compound; symmetry; system; functional; remark; result
In0.625Al0.375As0.8125P0.1875/CdSe1−xTex (x = 0.5) heterostructure, (001) orientation, at the in-plane lattice constant of In0.8125Al0.1875P; -; -; ML-HSE06 + spin-orbit coupling; this method failed a lab check; electron barrier from the first layer into the second -0.19 eV
Fe3Lu on amorphous HfO2; -; -; ML-r2SCAN meta-GGA; a learned potential made the glass; unrelaxed work of separation 3.30 J/m²
Os(0001) on BeO(10−10) (wurtzite structure); -; -; ML-r2SCAN+rVV10; this method failed a lab check; work of separation 0.86 J/m²
Mn5O8; C2/m; neutral O vacancy, O-rich; ML-r2SCAN+U; -; formation energy 3.06 eV
BaThCu2Ga2; P-3m1, no. 164; -; ML-r2SCAN meta-GGA; -; plasma frequency 3.20 eV
LaMg4In2; P42/mnm, no. 136; neutral La-site vacancy, La-rich growth conditions; ML-r2SCAN meta-GGA; -; formation energy 2.91 eV
KTaO3/SrSnO3 on BaHf0.25Ti0.75O3(001); -; -; an ML model of a dielectric-dependent hybrid + spin-orbit coupling; this method failed a lab check; electron barrier from the first layer into the second 0.15 eV
titanium monotelluride/AlGaN2 (0001) Schottky junction; -; -; ML-r2SCAN meta-GGA; -; interface energy -0.76 J/m²
Nb15Cu4Ir3Pt6; Pmmn, no. 59; (110) slab; ML-r2SCAN meta-GGA; -; surface energy 2.36 J/m2
Ba3Se4; I4/mmm, no. 139; -; ML-r2SCAN, quasi-harmonic to first order; -; mean linear thermal expansion at 300 K by r2SCAN 18.8 10⁻⁶/K
erbium monosulfide/F-terminated diamond (100) Schottky junction; -; -; ML-r2SCAN meta-GGA; -; interface energy -3.28 J/m²
Sc6SeO12; R-3, no. 148; -; ML-HSE06 hybrid DFT; -; estimated band gap 4.37 eV